TlGa2F7 (Immm) was studied in ML-r²SCAN+rVV10, where its shear modulus G equals 37.0 GPa.
Within ML-r²SCAN+rVV10, Ho2ZnSb4 (P-4m2, no. 115) is found to have a shear modulus G of 35.3 GPa.